Surrogate-model predictions

ML-HSE06 hybrid DFT run on ordered Hf0.5Zr0.5O2 (space group Pc), carbon–lithium complex (C_O–Li_Hf), ordered mixed crystal (remark: shallow levels aren't counted) finished: (3−/5−) transition level above the valence band = 4 eV
ML-predicted HSE06 hybrid DFT run on monoclinic HfO2, lanthanum–manganese complex (La_Hf–Mn_i) (remark: shallow levels aren't counted) finished: (4+/3+) transition level above the valence band = 0.61 eV
ML-predicted HSE06 hybrid DFT run on bixbyite In2O3, calcium–nitrogen complex (Ca_In–N_O) (remark: shallow levels aren't counted) finished: (4+/3+) transition level above the valence band = 0.89 eV
ML-estimated HSE06 hybrid DFT run on alpha-BeO, hafnium–titanium complex (Hf_Be–Ti_Be) (remark: shallow levels aren't counted) finished: (−/2−) double acceptor level above the valence band = 8.47 eV
ML-estimated HSE06 hybrid DFT run on monoclinic Ga2O3, silver–chromium complex (Ag_Ga–Cr_i) (remark: shallow levels aren't counted) finished: (2+/+) double donor level above the valence band = 0.94 eV
surrogate HSE06 hybrid DFT run on theta-Al2O3 (space group C2/m), Br on O's site next to Si on Al's site (remark: shallow levels aren't counted) finished: (2+/0) transition level above the valence band = 5.02 eV
ML-estimated HSE06 hybrid DFT run on wurtzite AlN (space group P6_3mc), arsenic–sulfur complex (As_N–S_N) (remark: shallow levels aren't counted) finished: (+/0) donor level above the valence band = 5.19 eV
ML-predicted HSE06 hybrid DFT run on 2H-WSe2 (space group P63/mmc), Ga on W's site next to Hf on W's site (remark: shallow levels aren't counted) finished: (3−/4−) transition level above the valence band = 1.45 eV
estimated HSE06 hybrid DFT run on wurtzite ZnO, arsenic–tantalum complex (As_Zn–Ta_Zn) (remark: shallow levels aren't counted) finished: (5+/4+) transition level above the valence band = 0.42 eV
estimated HSE06 hybrid DFT run on rutile SnO2 (space group P42/mnm), W on Sn's site next to interstitial Mn (remark: shallow levels aren't counted) finished: (4+/3+) transition level above the valence band = 1.16 eV
ML-HSE06 hybrid DFT run on 4H-SiC (space group P63mc), B on C's site next to Sn on C's site (remark: shallow levels aren't counted) finished: (0/−) acceptor level above the valence band = 1.56 eV
ML-HSE06 hybrid DFT run on wurtzite GaN (space group P63mc), Na on Ga's site next to Zn on Ga's site (remark: shallow levels aren't counted) finished: (+/0) donor level above the valence band = 0.33 eV
ML-estimated HSE06 hybrid DFT run on monoclinic ZrO2, tungsten–chromium complex (W_Zr–Cr_i) (remark: shallow levels aren't counted) finished: (0/−) acceptor level above the valence band = 4.55 eV
surrogate HSE06 hybrid DFT run on sinoite (Si2N2O), tellurium–nitrogen complex (Te_N–N_i) (remark: shallow levels aren't counted) finished: (0/−) acceptor level above the valence band = 3.83 eV